Approximate values from a learned model.

We ran ML-r²SCANh on K₂InIrSe₄ in R3̄m and found that its density is 5.9 g/cm³.
We ran ML-DFT-r2SCAN on RuSn₂₆C₂₇ in F4̄3m and found that its density is 6.9 g/cm³.